Q: What is the ML-estimated highest Γ-point phonon frequency of H2O3Zr2?
A: 171 meV.

Q: What is the ML-estimated highest Γ-point phonon frequency of Cs2RuBr6?
A: 29.9 meV.

Q: What is the ML-estimated highest Γ-point phonon frequency of selenium(VI) fluoride?
A: 98.8 meV.

Q: What is the ML-estimated highest Γ-point phonon frequency of TbAlSi?
A: 47.5 meV.

Q: What is the ML-estimated highest Γ-point phonon frequency of InAs0.71Sb0.29?
A: 26.1 meV.